Machine-learning estimates (not simulated directly).

[ML-r2SCAN+rVV10] PtAl(100)/ZnRh2O4(100) (remark: this method failed a lab check): work of separation = 3.60 J/m²
[ML-r2SCAN+U] ZnMgCo2F8 (Amm2): bulk modulus = 106 GPa
[ML-r2SCAN+rVV10] Ti3C2Cl2/single-layer MoSSe (Se side down): unrelaxed work of separation = 0.29 J/m²
[ML-r2SCAN with HSE06's shift] amorphous Ge36Si33Ta31 oxide (remark: a learned potential made the glass; this method failed a lab check): estimated Tauc gap = 5.26 eV
[ML-r²SCAN] Sr4Zr6Zn3PdAu2 (P4/mmm): estimated band gap = 0.00 eV
[ML-r2SCAN+U] HCrP2O7 (P21), at 300 K: isotopically pure lattice thermal conductivity = 5.5 W/(m K)
[ML-r2SCAN+U] Be2VSi2O8 (P4bm), neutral O-site vacancy (v_{O}), O-rich regime: formation energy = 4.92 eV
[ML-r²SCAN] amorphous ZrO2 with a Fe overlayer, with 2 interfacial O atoms per nm² (remark: a learned potential made the glass; this method failed a lab check): effective work function = 4.39 eV
[ML-r2SCAN+rVV10] Sb (R-3m), dilute solid solution of zinc: heat of solution from its element = 0.57 eV
[ML-HSE06] Pd5InS (P-31c): estimated band gap = 0.00 eV
[ML-r2SCAN+rVV10] amorphous Zn76Sr21Bi3 oxide (remark: a learned potential made the glass): formation energy = -1.84 eV/atom
[ML-r2SCAN with HSE06 band edges] diamond(110)/VPd2 interface (remark: this method failed a lab check): electron barrier = 4.16 eV
[ML-HSE06] CaB2O4 (C2/c): estimated band gap = 7.88 eV
[ML-r²SCAN] BaNbCdSbO7 (C2/c), 300 K: isotopically pure lattice thermal conductivity = 2.40 W/(m K)
[ML-r2SCAN with HSE06 band edges] Y2S3 (Fddd), Mg-on-Y substitution (Mg_{Y}) (remark: further charges may be stable): transition level above valence band (+1/0) = 0.39 eV
[ML-r2SCAN+rVV10 with HSE06 band edges] KrF2(101) covered by Li2CeP2(0001): valence offset (film less substrate) = 2.64 eV
[ML-r²SCAN] LiSc3Co5(010) surface (Cmcm): adsorption energy of N by r2SCAN = -2.12 eV
[ML-r2SCAN with HSE06's shift] a-Si24.9Al7.4B2.8O65 (remark: a learned potential made the glass; this method failed a lab check): estimated Tauc gap = 7.04 eV
[ML-r2SCAN+rVV10] TaO2(100)/BaI2(001) (remark: this method failed a lab check): work of separation = 0.58 J/m²
[ML-r2SCAN+rVV10] Cs2MnTe2 (Pmmm), neutral Mn-site vacancy (V_{Mn}), Mn-rich regime: formation energy = 2.27 eV
[ML-r2SCAN+rVV10 with HSE06 band edges] interface between Pd(001) and SrO-terminated SrTiO3(001): electron barrier = 1.50 eV
[ML-HSE06 + SOC] interface of MgSSe (81.25% Se) with AlSb, (001) orientation, at the in-plane lattice constant of AlAs0.25Sb0.75 (remark: this method failed a lab check): electron barrier from the first layer into the second = 0.28 eV
[an ML model of a dielectric-dependent hybrid + SOC] Ba0.5Pb0.5Hf0.75Sn0.25O3/NaSbO3 on NdGaO3(001) (remark: this method failed a lab check): hole barrier from the first layer into the second = 1.47 eV
[ML-r²SCAN] AlGaSb2(001)/TiB interface: interface energy = 1.40 J/m²